# Predictions of a model fitted to DFT for possibly hypothetical materials (not first-principles results)

* Ti11O14(01-2) (P-1): ML-r2SCAN+U E_vac − E_VBM 3.02 eV
* Au3Pt9Ga6In2La8 (P-4m2): ML-DFT (r2SCAN) formation energy from the elements -1.04 eV/atom